Surrogate-model predictions

A-La2O3, complex of As on the La site and C substituting for La by ML-estimated HSE06 (remark: shallow levels aren't counted) => transition level above valence band (+1/-1) 3.67 eV
α-Al2O3 (space group R-3c), interstitial O next to interstitial vanadium (V, which isn't a vacancy) by ML-HSE06 (remark: shallow levels aren't counted) => transition level above valence band (+1/0) 3.68 eV
alpha-quartz SiO2 (space group P3221), complex of substitutional N on the O site and Li at a site normally held by Si at nearest-neighbour separation by ML-predicted HSE06 (remark: shallow levels aren't counted) => transition level above valence band (-3/-4) 6.09 eV
Hf0.5Zr0.5O2 in hafnia's polar orthorhombic form, with Hf and Zr in alternate (001) planes, complex of Ca at a Hf site and substitutional Y on the Hf sublattice by ML-HSE06 (remark: shallow levels aren't counted) => energy of the +1/0 transition above the valence band top 0.63 eV
4H-SiC, Si-on-C substitution directly beside Cr at an interstitial site by ML-HSE06 (remark: shallow levels aren't counted) => +3/+2 thermodynamic level (from VBM) 0.15 eV
wurtzite GaN, niobium substituting for gallium paired with tin at a gallium site by estimated HSE06 (remark: shallow levels aren't counted) => ε(+2/+1) − E_V 2.22 eV
cuprite (Cu2O), substitutional Be on the Cu site immediately neighbouring substitutional Zn on the Cu site by surrogate HSE06 (remark: shallow levels aren't counted) => transition level above valence band (+1/0) 1.27 eV
α-quartz GeO2 (space group P3121), empty O lattice site in the first coordination shell of Ag substituting for Ge by ML-predicted HSE06 (remark: shallow levels aren't counted) => -1/-2 thermodynamic level (from VBM) 3.99 eV
monoclinic HfO2, nearest-neighbor pair of a Ta_Hf substitution and a boron atom occupying a hafnium site by ML-HSE06 (remark: shallow levels aren't counted) => E(+1/0) − E_VBM 0.76 eV
cubic Sc2O3, nearest-neighbour configuration of N occupying one O site and substitutional Hf on the Sc site by ML-estimated HSE06 (remark: shallow levels aren't counted) => thermodynamic charge transition level (+1/0) from the valence band 1.66 eV
silicon, nearest-neighbour configuration of Ag on the Si sublattice and a single Fe interstitial by ML-predicted HSE06 (remark: shallow levels aren't counted) => 0/-1 ionization level above the VBM 0.71 eV
cubic BN, Y on B's site next to interstitial F by ML-estimated HSE06 (remark: shallow levels aren't counted) => ε(0/-1) above the valence band maximum 1.66 eV
zinc-blende InP (space group F-43m), Re on the In sublattice as a nearest neighbour of the K_i defect by estimated HSE06 (remark: shallow levels aren't counted) => thermodynamic +2/+1 level above the valence band 0.69 eV
rutile TiO2 (space group P42/mnm), Li at a Ti site beside substitutional Ga on the Ti sublattice by ML-estimated HSE06 (remark: shallow levels aren't counted) => ε(0/-1) − E_V 0.41 eV
wurtzite ZnO, 1NN complex of the Zn monovacancy with Y substituting for Zn by ML-predicted HSE06 (remark: shallow levels aren't counted) => transition level above valence band (0/-1) 0.74 eV
In0.5Ga0.5As, with In and Ga in alternate (001) planes (the real alloy is mostly random), I on As's site next to Ti on In's site by ML-HSE06 (remark: shallow levels aren't counted) => transition level above valence band (+3/+1) 0.4 eV